Properties predicted by machine learning for materials that may not exist (not calculations)

ML-r2SCAN+rVV10 run on GaOSe (2L) (remark: this method failed a lab check) finished: work of adhesion = 0.318 J/m^2
ML-RPBE run on tetragonal Ni₅Zn₄ (I4/mmm, tetragonal), (301) surface plane finished: O adsorption energy (RPBE) = 0.30 eV
ML-r2SCANh run on orthorhombic Cd₁₄AgTlS₁₆ (Imm2, orthorhombic) finished: formation energy from the elements = -0.75 eV per atom
ML-r2SCAN+rVV10 with HSE06 band edges run on ScAl₃(111) (Pm3̄m)/CuBr(110) (F4̄3m) interface (remark: this method failed a lab check) finished: Schottky barrier to the conduction band = 1.01 eV
ML-r2SCAN+rVV10 run on LaSb(100) (Fm3̄m)/AlInAs₂(100) (P4̄m2) [zincblende (110)] stack (remark: this method failed a lab check) finished: interfacial work of separation = 0.64 J/m^2
ML-HSE06 + spin-orbit coupling run on InₓGa₁₋ₓSb (x = 0.6875)/InₓAl₁₋ₓSb (x = 0.8125) interface on a (110) Al₀.₇₅Ga₀.₂₅Sb substrate (remark: this method failed a lab check) finished: valence band lineup (In₀.₆₈₇₅Ga₀.₃₁₂₅Sb measured from In₀.₈₁₂₅Al₀.₁₈₇₅Sb) = 0.04 eV
ML-HSE06 run on Ba2GeO4 (P21/c), F on O's site (remark: further charges may be stable) finished: acceptor ionization energy (-/0) = 3.89 eV
ML-r2SCAN+rVV10 run on Sb(0001) on CuAl2-structured Ni₂B(112) (remark: this method failed a lab check) finished: interfacial work of separation = 1.83 J/m^2